# A fitted model's guesses for known or invented materials (not first-principles results)

According to ML-HSE06+SOC, the interface of Ge0.5625Si0.4375 with Sn0.09375Ge0.90625 grown on Ge(110) (remark: this method failed a lab check) has a valence band offset (first layer relative to the second layer) of -0.50 eV.